Ca$_2$GaRhO$_5$ [Cmc2$_1$] / ML-HSE06 / high-frequency relative permittivity: 4.35
Sc$_3$InSi$_4$WO$_{17}$ [P-31c] / ML-HSE06 / high-frequency relative permittivity: 3.55
HfZr$_2$O$_6$ [I4$_1$/amd] / ML-r²SCAN and HSE06 / high-frequency relative permittivity: 3.82
Ba4GeP4 [P42/nmc] / ML-HSE06 / high-frequency relative permittivity: 7.59
TcS2Cl2 [C2221] / ML-r²SCAN and r²SCAN+rVV10 / high-frequency relative permittivity: 5.35
Na$_2$Ca$_3$Sn$_8$Te$_4$S$_8$ [P-1] / ML-r2SCAN / high-frequency relative permittivity: 12.0
Zn6Te5S [Cm] / ML-r2SCAN / ε$_∞$ (r2SCAN): 7.48
K$_2$LiAgTe$_2$ [Ibam] / ML-HSE06 / high-frequency relative permittivity: 4.99
Li6Ag4Zn2In7AsSe4S16 [I-4] / ML-r2SCAN / ε$_∞$ (r2SCAN): 6.27
SrMg6Cd5Sb8 [P63/mmc] / ML-r2SCAN / ε$_∞$ (r2SCAN): 13.0
CaMg$_6$Zn$_7$Ni$_2$O$_{16}$ [P-1] / ML-HSE06 / high-frequency relative permittivity: 3.73
Hg[B(OH)$_4$]$_2$ [P-1] / ML-HSE06 / high-frequency relative permittivity: 2.69
Pd$_2$Mo$_3$O$_{12}$ [Pbcn] / ML-r²SCAN+U and HSE06 / high-frequency relative permittivity: 4.79
CdZn$_2$Se$_3$ [Cmc2$_1$] / ML-HSE06 / high-frequency relative permittivity: 5.98
Sc$_3$Tl$_2$Fe$_5$O$_{15}$ [P4/mmm] / ML-r²SCAN+U and HSE06 / high-frequency relative permittivity: 5.38
ScCd2InTeAs2Se [P-1] / ML-r²SCANh / high-frequency relative permittivity: 8.2
MgAlBO$_4$ [R-3m] / ML-r2SCAN / ε$_∞$ (r2SCAN): 2.85
Y6Al2SiS14 [P3] / ML-HSE06 / high-frequency relative permittivity: 6.11
K$_2$SBr$_4$ [I4/mmm] / ML-HSE06, on the structure from HSEsol / electronic contribution to the relative permittivity at the HSE06 level: 3.23
K2Pa4Ga3F25 [Amm2] / ML-r²SCAN and HSE06 / high-frequency relative permittivity: 2.47
LiAg$_3$Te$_2$ [P2$_1$/c] / ML-r2SCAN / ε$_∞$ (r2SCAN): 11.3
FeRuO$_4$ [P2$_1$/c] / ML-r²SCAN and HSE06 / high-frequency relative permittivity: 10.2
Zn$_7$(SeN$_2$)$_6$(OH)F [Cm] / ML-r2SCAN / ε$_∞$ (r2SCAN): 4.31
Na$_2$ThUN$_4$ [P2/m] / ML-r2SCAN / ε$_∞$ (r2SCAN): 6.44
cadmium metasilicate (CdSiO$_3$) [P2$_1$/c] / ML-HSE06 / high-frequency relative permittivity: 3.04
Ac$_2$Ta$_3$AgGeO$_{13}$ [Pmm2] / ML-r2SCAN / ε$_∞$ (r2SCAN): 4.59
Sr$_6$CaInH$_9$Cl$_6$ [C2/m] / ML-HSE06 / high-frequency relative permittivity: 3.49
K$_6$Po$_2$O [P-3m1] / ML-r2SCAN / ε$_∞$ (r2SCAN): 4.06
RbPrHgSe$_3$ [Cmcm] / ML-r2SCAN / ε$_∞$ (r2SCAN): 5.80
AgBi$_5$Ta$_4$O$_{18}$ [Cm] / ML-r2SCAN / ε$_∞$ (r2SCAN): 5.47
Cd$_2$SiAg$_4$GeSe$_4$S$_4$ [Fmm2] / ML-r²SCAN and r²SCAN+rVV10 / high-frequency relative permittivity: 7.11
ZnSnP2 [I-42d] / ML-HSEsol / high-frequency relative permittivity: 9.8